compound  symmetry  theory  result
Ta9VO25  I-4  ML-r²SCAN  electronic permittivity 4.77
LiNbO3  C2/m  ML-HSE  electronic permittivity 3.69
Y3VO7  Pbcn  ML-HSE  electronic permittivity 4.23
CdMn2(P2O7)2  P-42m  ML-HSE06, on the structure from r²SCAN+U  electronic permittivity in HSE06 3.03
Ho2NbAg7S9  Pc  ML-r²SCAN  electronic permittivity by r2SCAN 7.05
Cd2V2O7  Fd-3m  ML-HSE06, on the structure from r²SCAN+U  electronic permittivity 6.96
CdBeTe2  I-42d  ML-HSEsol  electronic permittivity 7.18
Y2Se2S  Immm  ML-HSE  electronic permittivity 5.94
LaDyO3  P3m1  ML-r²SCAN  electronic permittivity by r2SCAN 4.20
Ag3TaS4  Pnma  ML-HSE  electronic permittivity 5.45
BaHI  P4/nmm  ML-r²SCAN and r²SCAN+rVV10  electronic permittivity 4.14
Ge5H17C5N3O4  C2/c  ML-r²SCAN  electronic permittivity 2.79
BeMn2F6  Ccce  ML-HSE  electronic permittivity 2.12
Cs3GeSe3  C2/m  ML-r²SCAN  electronic permittivity by r2SCAN 4.12
BaSrBeSbP  Cmc21  ML-r²SCAN and r²SCAN+rVV10  electronic permittivity 8.7
Er2(SO4)3  Pbcn  ML-r²SCAN  electronic permittivity by r2SCAN 2.39